| crystal | symmetry | functional | longitudinal sound speed [km/s] |
|---|---|---|---|
| MnAl<sub>2</sub>F<sub>8</sub> | C2/c | ML-r²SCAN+U+rVV10 | 5.70 |
| zinc nitride fluoride | Pna2<sub>1</sub> | ML-r2SCAN | 3.89 |
| Pd<sub>5</sub>Al<sub>3</sub> | Pbam | ML-r2SCAN | 5.28 |
| Ta2CrCo3 | R-3m | ML-r2SCAN | 5.17 |
| La<sub>3</sub>Bi<sub>6</sub>SbS<sub>15</sub> | I4mm | ML-r²SCAN+rVV10 | 3.53 |
| La<sub>2</sub>MnPd<sub>3</sub>O<sub>8</sub> | P-1 | ML-r²SCAN+U | 5.43 |
| Mg<sub>7</sub>Ac<sub>3</sub> | C2/m | ML-r2SCAN | 3.50 |
| LiYVF6 | P-31c | ML-r²SCAN+U | 5.80 |
| Rh2HfGa | Fm-3m | ML-r2SCAN | 4.44 |
| LaV4Ge6 | I-42m | ML-r2SCAN | 5.52 |
| Ti<sub>2</sub>Ni<sub>2</sub>CuPtZn<sub>2</sub> | P-4m2 | ML-r2SCAN | 4.96 |
| Zr<sub>2</sub>CSi | P6<sub>3</sub>/mmc | ML-r2SCAN | 7.19 |